Machine-learning estimates, not calculations

{"compound": "wurtzite GaN", "system": "iron at a gallium site paired with manganese replacing a gallium atom", "method": "ML-HSE06", "energy released by the reaction Fe_Ga(0) + Mn_Ga(+1) → Fe_Ga–Mn_Ga(+1) [eV]": 0.28}
{"compound": "wurtzite AlN", "system": "interstitial K atom paired with one As atom in place of a host N atom at nearest-neighbour distance", "method": "ML-estimated HSE06", "pair binding energy at total charge +4 [eV]": -0.9}
{"compound": "zinc-blende GaAs", "system": "nearest-neighbor pair of a Mn atom at an interstitial site and Cd substituting for Ga", "method": "ML-HSE06", "reaction energy gain for Cd_Ga(-1) + Mn_i(+1) → Cd_Ga–Mn_i(0) [eV]": 0.54}
{"compound": "4H-SiC", "system": "Si_C-V_Si pair", "method": "surrogate HSE06", "association energy for Si_C(0) + v_Si(0) → Si_C–v_Si(0) [eV]": 2.62}
{"compound": "monoclinic HfO2", "space_group": "P21/c", "system": "1NN complex of a single Cu interstitial with the Br-on-O substitution", "method": "surrogate HSE06", "binding energy (positive if they attract) (Br_O(+2) + Cu_i(+2) → Br_O–Cu_i(+4)) [eV]": -0.37}
{"compound": "2H-MoS2", "system": "complex of the Zn_Mo substitutional defect and a single Nb atom replacing Mo at nearest-neighbour separation", "method": "surrogate HSE06", "energy lowering upon pairing, Nb_Mo(-1) + Zn_Mo(0) + h⁺ → Nb_Mo–Zn_Mo(0) [eV]": 0.27}
{"compound": "monoclinic ZrO2", "system": "Ta_Zr-W_Zr complex", "method": "ML-estimated HSE06", "pair binding energy (Ta_Zr(+1) + W_Zr(+1) → Ta_Zr–W_Zr(+2)) [eV]": -0.08}
{"compound": "zinc-blende InP", "space_group": "F-43m", "system": "vacancy left by a missing P atom adjacent to a single Ca atom replacing In", "method": "ML-predicted HSE06", "neutral complex dissociation energy [eV]": 2.03}
{"compound": "Cu2O", "space_group": "Pn-3m", "system": "complex of substitutional gallium on the copper sublattice and indium replacing a copper atom", "method": "ML-predicted HSE06", "binding energy (attraction positive) for Ga_Cu(+1) + In_Cu(0) → Ga_Cu–In_Cu(+1) [eV]": 0.13}
{"compound": "tetragonal SrTiO3", "system": "nearest-neighbor pair of an O vacancy and a Re atom occupying a Sr site", "method": "ML-predicted HSE06", "binding energy (positive if they attract) (Re_Sr(+3) + v_O(+2) → Re_Sr–v_O(+5)) [eV]": 0.03}
{"compound": "cassiterite (SnO2)", "system": "one H atom in an interstitial position and Ca occupying one Sn site side by side", "method": "surrogate HSE06", "binding energy for all-neutral constituents [eV]": 3.09}
{"compound": "Si-I", "system": "boron at a silicon site next to substitutional scandium on the silicon sublattice", "method": "ML-predicted HSE06", "binding energy (positive if they attract) (B_Si(-1) + Sc_Si(+1) → B_Si–Sc_Si(0)) [eV]": 0.85}
{"compound": "h-BN", "space_group": "P63/mmc", "system": "substitutional Cu on the B sublattice next to a Zr atom occupying a B site", "method": "ML-predicted HSE06", "binding energy, neutral complex from neutral partners [eV]": 3.87}
{"compound": "zinc-blende SiGe", "system": "B_Si-Hf_Si complex, an ordered alloy", "method": "ML-predicted HSE06", "charge-conserving binding energy for B_Si(-1) + Hf_Si(0) → B_Si–Hf_Si(-1) [eV]": 0.14}
{"compound": "Hf0.5Zr0.5O2 in hafnia's polar orthorhombic form, with Hf and Zr in alternate (001) planes", "system": "titanium atom occupying a hafnium site beside phosphorus replacing a zirconium atom", "method": "estimated HSE06", "energy gain upon P_Zr(+1) + Ti_Hf(0) → P_Zr–Ti_Hf(+1) [eV]": 0.41}
{"compound": "α-quartz SiO2", "system": "complex of a Hf_Si substitution and a P_O substitution", "method": "ML-predicted HSE06", "charge-conserving binding energy for Hf_Si(0) + P_O(+1) → Hf_Si–P_O(+1) [eV]": 0.55}
{"compound": "β-Ga2O3", "system": "F replacing an O atom paired with Se substituting for O", "method": "surrogate HSE06", "binding energy evaluated at mid-gap [eV]": 0.17}
{"compound": "InGaZnO4", "space_group": "P2/m", "system": "interstitial Co in the first coordination shell of a single N atom replacing O, an ordered alloy", "method": "ML-HSE06", "binding energy (attraction positive) for N_O(+4) + Co_i(+2) → N_O–Co_i(+6) [eV]": -2.04}
{"compound": "hexagonal La2O3", "system": "Mn_La-V_O pair", "method": "estimated HSE06", "reaction energy gain for Mn_La(-3) + v_O(-1) → Mn_La–v_O(-4) [eV]": 0.52}
{"compound": "hafnon, HfSiO4", "system": "complex of substitutional C on the O site and Br occupying one O site at nearest-neighbour separation", "method": "surrogate HSE06", "E_B (neutral) [eV]": 3.84}
{"compound": "α-Al2O3", "system": "substitutional Zr on the Al sublattice beside Sn in place of one Al atom", "method": "ML-HSE06", "binding energy of the complex formed via Sn_Al(-1) + Zr_Al(+1) → Sn_Al–Zr_Al(0) [eV]": 1.63}
{"compound": "sphalerite ZnSe", "system": "Cl on Se's site next to P on Se's site", "method": "ML-predicted HSE06", "complex binding energy with E_F at the valence band's top [eV]": -0.03}
{"compound": "zinc-blende GaSb", "space_group": "F-43m", "system": "N_Sb-F_i complex", "method": "estimated HSE06", "pair binding energy for a Fermi level at the conduction band's bottom [eV]": 0.38}
{"compound": "C", "space_group": "Fd-3m", "system": "C_i defect directly beside the Li_i defect", "method": "surrogate HSE06", "stabilization energy of the pair in C_i(-1) + Li_i(0) → C_i–Li_i(-1) [eV]": 5.38}